Estimated by a model fitted to DFT

* Pm-3n Mo3Si(111) on Pnma Ca2GeO4(101): ML-estimated r2SCAN+rVV10 (remark: this method failed a lab check: work of separation) work of separation W_sep 1.63 J/m²
* Pnma PtGe(001) on P63/mmc Dy(10-10): ML-estimated r2SCAN+rVV10 work of separation W_sep 3.66 J/m²
* interface between Ru(0001) and N-terminated Ti3AlN(001) (antiperovskite type): ML-estimated r2SCAN+rVV10 (remark: this method has passed no lab check, and failed one on pairs that react) work of separation W_sep 4.51 J/m²
* interface between In(101) and Ni2Si(101) (Co2Si type): ML-estimated r2SCAN+rVV10 (remark: this method has passed no lab check, and failed one on pairs that react) work of separation W_sep 2.06 J/m²
* K2SnCl6(110) covered by NbAu2(10-11): ML-estimated r2SCAN+rVV10 (remark: this method failed a lab check: work of separation) work of separation W_sep 1.07 J/m²
* P6222 NbGe2(10-10) on Pnma Ni3B(010): ML-estimated r2SCAN+rVV10 work of separation W_sep 4.03 J/m²
* Pmmn Cu3Sn(001) on P-3m1 La2O2Se(0001): ML-estimated r2SCAN+rVV10 (remark: this method failed a lab check: work of separation) work of separation W_sep 0.62 J/m²
* interface between Be(0001) and MoO2(100) (tugarinovite type): ML-estimated r2SCAN+rVV10 (remark: this method has passed no lab check, and failed one on pairs that react) work of separation W_sep 1.99 J/m²
* Ru(0001) on CoSi(110) (FeSi structure): ML-estimated r2SCAN+rVV10 (remark: this method has passed no lab check, and failed one on pairs that react) work of separation W_sep 4.09 J/m²
* Cs2O(0001) covered by Ti2AlC(0001): ML-estimated r2SCAN+rVV10 (remark: this method failed a lab check: work of separation) work of separation W_sep 0.49 J/m²
* interface between Pb(001) and CaWO4(001) (scheelite type): ML-estimated r2SCAN+rVV10 (remark: this method failed a lab check: a work of adhesion's change between two substrates) work of separation W_sep 0.33 J/m²
* Im-3m V(100) on R-3m KErS2(10-11): ML-estimated r2SCAN+rVV10 (remark: this method failed a lab check: work of separation) work of separation W_sep 1.33 J/m²